Machine-learning estimates, not calculations

| compound | symmetry | system | method | migration barrier [eV] |
|---|---|---|---|---|
| 3C-SiC | F-43m | oxygen–vacancy pair moving on the silicon sublattice, neutral charge state | ML-estimated r²SCAN | 6.72 |
| rock salt MgO | Fm-3m | diffusion of interstitial iodine, 3+ charge state | estimated HSE06 | 2.54 |
| CdTe | F-43m | Ti migration by the vacancy mechanism, zinc-blende, on Cd's site, paired with a vacancy of Cd, charge 0 | surrogate HSE06 | 1.43 |
| monoclinic ZrO2 | P21/c | diffusion of interstitial nickel, 1+ charge state | ML-predicted HSE06 | 2.47 |
| ZnS | F-43m | W migration by the interstitial mechanism, zinc-blende, charge 0 | estimated HSE06 | 1.25 |
| CaF2 | Fm-3m | In migration by the interstitial mechanism, fluorite-type, charge +1 | estimated r²SCAN | 1.14 |
| HfSiO4 | I41/amd | Cl migration by the vacancy mechanism, zircon-type, on O's site, paired with a vacancy of O, charge -1 | estimated HSE06 | 4.61 |
| zinc blende InP | F-43m | sodium–vacancy pair moving on the indium sublattice, 5- charge state | estimated r²SCAN | 1.74 |
| zinc blende BAs | F-43m | beryllium–vacancy pair moving on the boron sublattice, 2+ charge state | ML-HSE06 | 3.17 |
| ordered zinc blende InGaAs2 | P-4m2 | diffusion of interstitial tungsten, 2+ charge state | ML-predicted r²SCAN | 0.98 |
| AlAs | F-43m | S migration by the vacancy mechanism, zinc-blende, on As's site, paired with a vacancy of As, charge 0 | surrogate HSE06 | 2.57 |
| corundum Al2O3 | R-3c | phosphorus–vacancy pair moving on the aluminum sublattice, 1- charge state | ML-predicted r²SCAN | 2.76 |